HfGeO₄ in P2₁/c was studied in ML-r²SCAN, where its ΔHf equals -2.8 eV/atom.